Q: What does ML-r2SCAN+rVV10 with HSE06 band edges give for Cmcm ScSi(010) on Pm-3m BaSnO3(100), fit 3 (remark: this method failed a lab check)?
A: The φBn is -0.78 eV.

Task: estimate the ML-r2SCAN result for the LaTa/Al2O3 interface (remark: a learned potential made the glass).
Answer: work of separation with slabs frozen at the interface geometry 2.66 J m-2

Task: estimate the ML-vdW-DF3-opt2 result for Y2NbC2 (P-3m1).
Answer: predicted band-gap energy 0.00 eV

Task: estimate the ML-r2SCAN result for Ba2I2F (C2/c, no. 15) (T/K = 300).
Answer: phonon thermal conductivity of the isotopically pure crystal 0.98 W/mK

Q: What does ML-r2SCAN+rVV10 give for a CuZn (110) coating on rock salt-type SrO (001) (remark: this method failed a lab check)?
A: The work of separation is 0.82 J m-2.

Task: estimate the ML-r2SCAN on a learned potential's paths result for Ge migration by the interstitial mechanism in Ag2Ge10Au3 (Pm-3m) (path: the easiest).
Answer: barrier height for migration 0.32 eV

Q: What does ML-r2SCAN+U give for TiV5(PO4)6 (P1, no. 1)?
A: The shear elastic modulus is 55 GPa.

Q: What does ML-r2SCAN give for lithium yttrium double tungstate (LiYW2O8) (C2/m, no. 12)?
A: The hole effective mass mp* is 3.08 mₑ.